Estimated by a model fitted to DFT

bixbyite indium(III) oxide (Ia-3), (Nb_In–Sn_In) defect complex / ML-estimated HSE06 / binding energy (positive if they attract) (Fermi level at the host's own trapped hole's level): -0.63 eV
4H-SiC (P63mc), Sr on Si's site next to Ti on Si's site / estimated HSE06 / binding energy (positive if they attract) (Sr_Si(-1) + Ti_Si(0) → Sr_Si–Ti_Si(-1)): 0.34 eV
corundum (aluminum oxide), (C_O–Sc_Al) defect complex / ML-HSE06 / binding energy (positive if they attract) (C_O(+1) + Sc_Al(0) → C_O–Sc_Al(+1)): 0.42 eV
cubic gallium(III) arsenide, (Cd_Ga–Li_i) defect complex / ML-estimated HSE06 / binding energy (positive if they attract) (Cd_Ga(-1) + Li_i(+1) → Cd_Ga–Li_i(0)): 0.42 eV